Crystal; Symmetry; Functional; Interband part of Im ε(ω) at a photon energy of 1 eV
LaMgPt2Ti2Y2; Pnma; ML-r2SCAN; 35.7
MgAu5As; P-43n; ML-r2SCAN; 47.6
CrP2Pt9; P4/mmm; ML-r2SCAN; 38.3
Ag3MgSi2; C2/m; ML-r2SCAN; 33.0